{"compound": "La2Y2IrPtAu", "space_group": "Cmcm", "method": "ML-DFT-r2SCAN", "mean linear CTE at room temperature [ppm/°C]": 10.5}
{"compound": "ordered In0.5Ga0.5Ag23S8Br8", "space_group": "P-1, #2", "method": "ML-r2SCAN+D4", "ΔEf [eV atom⁻¹]": -0.27}